amorphous Y$_{0.58}$Si$_{0.3}$Ti$_{0.12}$O$_{1.14}$N$_{0.38}$
functional: ML-DFT-r2SCAN
remark: a learned potential made the glass
formation energy: -2.94 eV/atom

K$_2$P$_4$S$_7$ [C2/c]
functional: ML-DFT-r2SCAN
electronic permittivity by r2SCAN: 4.44

La$_3$Tb$_3$Zn$_2$NO(111) [Pm$\bar{3}$m]
functional: ML-r²SCAN+rVV10
work function: 3.25 eV

Hf$_3$S [Cmcm]
functional: ML-r²SCAN+rVV10
formation energy: -0.86 eV/atom